Properties predicted by machine learning for materials that may not exist

CaTa<sub>4</sub>Fe<sub>6</sub>Cu<sub>4</sub>Se<sub>20</sub> (space group I4/m, #87)
functional: ML-r2SCAN
bandwidth of hyperbolic dispersion: 0.000 eV

Cu<sub>5</sub>ZnSn<sub>4</sub> (space group P4/mmm, #123)
functional: ML-r2SCAN
intensity reflection coefficient at 450 nm: 73.7 %